Ca5V16Pd15Au4 (R3m) by ML-r²SCAN -> bandwidth of hyperbolic dispersion 0.00 eV
Hf2PdIr (P2_1/m) by ML-r²SCAN -> bandwidth of hyperbolic dispersion 0.00 eV
La2ScPt4Si3 (P-4m2) by ML-r²SCAN -> bandwidth of hyperbolic dispersion 0.00 eV
HfS (P-6m2) by ML-r²SCAN -> bandwidth of hyperbolic dispersion 0.00 eV